Neural-network predictions for known or invented materials (not simulated directly).

* amorphous Se-Sc-As (28 at.% Sc and 19 at.% As, balance Se): ML-r2SCAN+rVV10 (remark: a learned potential made the glass) Young's modulus 38.3 GPa
* amorphous Hf55Si24Zr21 oxide: ML-r2SCAN+rVV10 (remark: a learned potential made the glass) Young's modulus 122 GPa
* amorphous Ni60Ba16Al14Y10 oxide: ML-r2SCAN+rVV10 (remark: a learned potential made the glass) Young's modulus 76 GPa
* amorphous Zr87Si13 oxide: ML-r2SCAN+rVV10 (remark: a learned potential made the glass) Young's modulus 130 GPa